Values estimated by a neural network:

With ML-r2SCAN+U, we obtain for the La3O7Ta (101) surface (space group Cmmm, #65) a VBM depth below vacuum of 5.90 eV.

With ML-r2SCAN+rVV10, we obtain for the Mn2Sb2Sr (0001) surface (space group R-3m, #166) a VBM depth below vacuum of 3.77 eV.

With ML-r2SCAN, we obtain for the (110) surface of AlTiSbO6 (space group P42nm) a VBM depth below vacuum of 7.91 eV.

With ML-r2SCAN+U, we obtain for the CoNaO4Pa (121) surface (space group Imma, #74) a VBM depth below vacuum of 4.86 eV.

Calculations on the TlOH·H2O (110) surface (space group C2/m, #12) with ML-r2SCAN+rVV10 yield a VBM depth below vacuum of 5.42 eV.

Calculations on the (110) surface of MgGeP2 (space group I-42d) with ML-r2SCAN+rVV10 yield a VBM depth below vacuum of 5.67 eV.

With ML-r2SCAN, we obtain for the La2O10PbSr2 (021) surface (space group Pmc21, #26) a VBM depth below vacuum of 5.04 eV.

Calculations on the InMg3Sb3 (10-10) surface (space group P63/m, #176) with ML-r2SCAN+rVV10 yield a VBM depth below vacuum of 4.71 eV.

Calculations on the (11-1) surface of Rb2SiSe2S (space group C2/m) with ML-r2SCAN+rVV10 yield a VBM depth below vacuum of 4.53 eV.

Calculations on the O4Rb2W (101) surface (space group Pnma, #62) with ML-r2SCAN yield a VBM depth below vacuum of 5.75 eV.

With ML-r2SCAN, we obtain for the CeLi2N2 (10-10) surface (space group P-3m1, #164) a VBM depth below vacuum of 2.84 eV.

With ML-r2SCAN, we obtain for the N3PSi (10-1) surface (space group P21, #4) a VBM depth below vacuum of 7.12 eV.

With ML-r2SCAN, we obtain for the BInO3 (0001) surface (space group R-3, #148) a VBM depth below vacuum of 6.21 eV.

With ML-r2SCAN, we obtain for the Ca2GdO6Ta (100) surface (space group P21, #4) a VBM depth below vacuum of 5.60 eV.

With ML-r2SCAN, we obtain for the BaCa2Sb2 (10-11) surface (space group P-3m1, #164) a VBM depth below vacuum of 3.66 eV.

With ML-r2SCAN+rVV10, we obtain for the BrLaS (0001) surface (space group R-3m, #166) a VBM depth below vacuum of 7.17 eV.